{"compound": "GeS₂", "space_group": "P2₁/c", "system": "antimony atom occupying a germanium lattice site", "method": "ML-DFT-HSE06", "remark": "further charges may be stable", "transition level above valence band (+1/0) [eV]": 1.77}
{"compound": "AlₓGa₁₋ₓAs (x = 0.125)–InₓGa₁₋ₓSb (x = 0.125) heterointerface, pseudomorphic on GaAs(001)", "method": "ML-HSE06+SOC", "remark": "this method failed a lab check", "hole barrier from the first layer into the second [eV]": -1.27}
{"compound": "AgCrHfS₄", "space_group": "Imma", "method": "ML-DFT-r2SCAN", "remark": "without LO-TO splitting", "highest zone-center phonon [cm-1]": 377}
{"compound": "Ge₆Sb₂₂Se₅₃S₁₉ glass", "method": "ML-r2SCAN+rVV10", "remark": "a learned potential made the glass", "formation energy [eV/atom]": -0.11}
{"compound": "Ba3AgS2", "space_group": "Cmcm", "method": "ML-r2SCAN+rVV10", "bulk modulus [GPa]": 34.7}
{"compound": "85.7SiO₂-7.4Ta₂O₅-6.9Al₂O₃ glass (mol%)", "method": "ML-DFT-HSE06", "remark": "a learned potential made the glass", "estimated gap with tail states [eV]": 5.18}
{"compound": "SrSi₄Sn₁₀Se₉S₁₀", "space_group": "Pna2₁", "system": "(110) surface plane", "method": "ML-r2SCAN+rVV10", "ionization potential [eV]": 5.35}
{"compound": "In₄Sn₃O₁₂(011̄) [P1̄] covered by CuBS₂(110) [I4̄2d]", "method": "ML-r2SCAN+rVV10 with HSE06 band edges", "valence offset (film less substrate) [eV]": 2.37}
{"compound": "KV₂O₄(SeO₃)", "space_group": "Pnma", "method": "ML-r2SCAN+U+rVV10", "formation energy [eV/atom]": -2.01}
{"compound": "Ti", "space_group": "P6₃/mmc", "system": "Cu as a dilute alloying solute", "method": "ML-DFT-r2SCAN", "heat of solution from its element [eV]": 0.38}
{"compound": "Ge₈Sb₃₆Te₁₂Se₄₄ glass", "method": "ML-DFT-r2SCAN", "remark": "a learned potential made the glass", "static dielectric constant": 27.7}
{"compound": "Sr15Ti4SiNi6Bi7", "space_group": "I4/m", "system": "(110) surface", "method": "ML-DFT-PBEsol", "surface energy [J/m2]": 0.59}
{"compound": "ScGe₃", "space_group": "Cmcm", "system": "neutral germanium-site vacancy, at the Ge-rich extreme", "method": "ML-DFT-r2SCAN", "formation energy [eV]": 0.86}
{"compound": "Pb(001)/thortveitite-type Y₂Si₂O₇(111) interface", "method": "ML-r2SCAN+rVV10 with HSE06 band edges", "electron barrier [eV]": 2.56}
{"compound": "Fr2AmAgAuCl7", "space_group": "Fm-3m", "method": "ML-r2SCAN+rVV10", "electron effective mass [m_e]": 2.23}
{"compound": "Ca₅N₂Se₂", "space_group": "C2/m", "system": "absolute temperature 300 K", "method": "ML-DFT-r2SCAN", "isotopically pure lattice thermal conductivity [W/(m K)]": 2.73}